According to ML-r2SCAN, BaMg11Sn in C2/m, #12 has a plasma frequency of 3.89 eV.

At the ML-r2SCAN level, Al16Si2Ge3Rh36 in Pm, #6 shows an estimated band gap Eg of 0.00 eV.

According to ML-r2SCAN, the a-SiO2/a-HfO2 heterostructure with a ternary oxide interlayer of 75 cation% C and 25 cation% Al (remark: a learned potential made the glass; this method failed a lab check; the HfO2 is largely crystalline) has a Vth shift of -0.359 V.

According to ML-HSE06, SnCrMnTi in P-1, #2 has an estimated band gap Eg of 0.00 eV.

According to ML-r²SCAN+rVV10, anti-rutile-structured Ti2N(111) covered by La(001) (remark: this method failed a lab check) has a separation work of 2.04 J/m2.

According to ML-r²SCAN with HSE06's shift, glassy Si0.78Y0.22O0.756N0.756 (remark: a learned potential made the glass; this method failed a lab check) has an estimated Tauc gap energy ET of 4.71 eV.

At the ML-r2SCAN level, Ti6Re3Hg3Te3RuAu2 in P1, #1 shows an estimated band gap Eg of 0.00 eV.

At the ML model of a dielectric-dependent hybrid with spin–orbit coupling level, the PbTiO3–LaGa0.5Sc0.5O3 heterointerface, (001) orientation, at the in-plane lattice constant of KTa0.25Sb0.75O3 (remark: this method failed a lab check) shows a conduction band offset (LaGa0.5Sc0.5O3 relative to PbTiO3) of 3.09 eV.

According to ML-r²SCAN with hybrid band edges, a ML WS2 channel with an a-Ti0.9Y0.1O1.95 dielectric (remark: a learned potential made the glass; this method failed a lab check) has an electron barrier height of 0.18 eV.

According to ML-HSE06, the (001) surface of SrSi2O5 in Cmce (from the bulk band edges) has an ionization potential (IP) of 5.87 eV.

At the ML-r²SCAN+rVV10 level, Ti and Si on each other's sites in SiTi3Te4 in R3m (charge: 0) shows a swap energy ΔE_swap for two nearby atoms of 2.36 eV.

According to ML-r2SCAN, YGa on Ge(110) has an interfacial energy per unit area (γ_int) of -0.54 J/m2.